Neural-network predictions for possibly hypothetical materials (not simulated directly).

Task: estimate the ML-r2SCAN+U result for a (110)-oriented orthorhombic BaCoSe2O6 surface (space group Pnma) (from the bulk band edges).
Answer: ionization energy 6.08 eV

Q: What does ML-r2SCAN on a learned potential's paths give for Ni diffusing interstitially in tetragonal nickel difluoride (space group P42/mnm) (ion charge: 2, path: the easiest)?
A: The E_mig is 0.95 eV.